Learned estimates of DFT results for known or invented materials (not first-principles results)

Y₃Rh₃PdGa₂ (P6̄2m), neutral Ga monovacancy (V_Ga), Ga-rich conditions | ML-r²SCAN | formation energy: 2.18 eV
Ca₄SbAsO (I4mm), As antisite on the O site (As_O), growth conditions giving the lowest defect formation energy | ML-r2SCAN+rVV10 with HSE06 band edges (remark: further charges may be stable) | formation energy with Fermi level in mid gap: 3.14 eV
1L-Sb₂Te₃/Pb(111) | ML-r2SCAN+rVV10 with HSE06 band edges (remark: this method failed a lab check) | electron barrier: -0.25 eV
AlPt/a-HfSiO₄ | ML-r²SCAN (remark: a learned potential made the glass; this method failed a lab check) | effective work function: 4.37 eV
LaScO₃(010) with a Cu(001) overlayer | ML-r2SCAN+rVV10 with HSE06 band edges | electron barrier: 3.08 eV
junction between Ge₀.₉₃₇₅Sn₀.₀₆₂₅ and In₀.₅Ga₀.₅As₀.₈₇₅Sb₀.₁₂₅, (110) orientation, at the in-plane lattice constant of Si₀.₂₅Ge₀.₇₅ | ML-HSE06 + SOC (remark: this method failed a lab check) | hole barrier from the first layer into the second: 0.28 eV
Sr₅Li₃In₅Te₈Se₆ (C2/c) | ML-DFT-LDA | bulk modulus: 34.2 GPa
Zn₄Pd₃Pb₄ (P4/mnc) | ML-r2SCAN+rVV10 | estimated band gap: 0.00 eV